Surrogate-model predictions

formula; space group; system; theory; result
zinc-blende GaAs; -; one N atom in place of a host As atom immediately neighbouring Mo occupying one Ga site; estimated HSE06; binding energy of the -1 complex 0.56 eV
zinc-blende ZnS; -; first-neighbour pair formed by substitutional C on the S site and substitutional Ta on the Zn site; ML-predicted HSE06; binding energy with pair and constituents neutral 2.83 eV
wurtzite GaN; P63mc; interstitial H next to interstitial O; ML-estimated HSE06; binding energy (positive if they attract) (between neutral defects) 1.61 eV
silicon; -; extra Cu atom between lattice sites adjacent to the Bi_Si substitutional defect; estimated HSE06; energy released by the reaction Bi_Si(0) + Cu_i(0) → Bi_Si–Cu_i(0) 0.31 eV
HfZrO4; Pc; Ba on Hf's site next to Ti on Hf's site, an ordered alloy; ML-HSE06; complex binding energy for total charge +1 0.79 eV
bixbyite In2O3; -; nearest-neighbor pair of a Mn atom at an interstitial site and Li on the In site; ML-HSE06; binding energy of the complex formed via Li_In(-2) + Mn_i(+2) → Li_In–Mn_i(0) 2.85 eV
alpha-SnO; P4/nmm; nearest-neighbor pair of nitrogen at an oxygen site and cadmium replacing a tin atom; ML-estimated HSE06; binding energy (positive if they attract) (Cd_Sn(0) + N_O(-1) → Cd_Sn–N_O(-1)) 0.08 eV
w-AlN; -; Ti-on-Al substitution and Mn occupying one Al site on neighbouring sites; estimated HSE06; neutral complex dissociation energy 2.04 eV
rutile GeO2; -; B_Ge-In_Ge pair; ML-estimated HSE06; binding energy evaluated at the conduction band's bottom -0.09 eV
4H-SiC; -; P on C's site next to Ru on C's site; ML-predicted HSE06; binding energy (positive if they attract) (P_C(+1) + Ru_C(-1) + e⁻ → P_C–Ru_C(-1)) 0.43 eV
zinc-blende InP; -; nearest-neighbour configuration of the Ba_In substitutional defect and As occupying one In site; ML-predicted HSE06; binding energy (positive if they attract) (Fermi level at the conduction band's bottom) 0.51 eV
monoclinic HfO2; -; Ti occupying one Hf site and the H interstitial side by side; ML-predicted HSE06; pair binding energy at total charge -2 -0.1 eV